TiGaInO5 (P1, triclinic); ML-r2SCAN meta-GGA; bulk modulus: 169 GPa
PtGeSi (P-1); ML-r2SCAN meta-GGA; bulk modulus: 135 GPa
Rh36PtSn23 (Ibam); ML-r2SCAN meta-GGA; bulk modulus: 177 GPa
NbTaK2O4 (Pmma, orthorhombic); ML-r2SCAN+rVV10; bulk modulus: 159 GPa
TiCr2GeSe6 (Fdd2, orthorhombic); ML-r2SCAN meta-GGA; bulk modulus: 60 GPa
Ir5FeNb6 (P42/mmc, tetragonal); ML-r2SCAN meta-GGA; bulk modulus: 258 GPa
Sn4AlLa3O14 (R-3m, rhombohedral); ML-r2SCAN meta-GGA; bulk modulus: 183 GPa
RuMnBa2O6 (P1, triclinic); ML-r2SCAN+U; bulk modulus: 117 GPa
PdSr2O4 (Pbam, orthorhombic); ML-r2SCAN meta-GGA; bulk modulus: 114 GPa
Pt2Ca2Sb (C2/c, monoclinic); ML-r2SCAN meta-GGA; bulk modulus: 82 GPa
CaLa2Ni2SnO8 (Fdd2); ML-r2SCAN meta-GGA; bulk modulus: 146 GPa
Ga8Te3S5 (R3m, rhombohedral); ML-r2SCAN meta-GGA; bulk modulus: 23 GPa
Cs9AgAu2O3 (P63/mmc); ML-r2SCAN+U; bulk modulus: 12 GPa
Mo2Ga (P42/mnm, tetragonal); ML-r2SCAN meta-GGA; bulk modulus: 221 GPa
Sn8IrCa2 (P4/mmm, tetragonal); ML-r2SCAN meta-GGA; bulk modulus: 60 GPa
Tl2Th4O11 (Pna21); ML-r2SCAN meta-GGA; bulk modulus: 145 GPa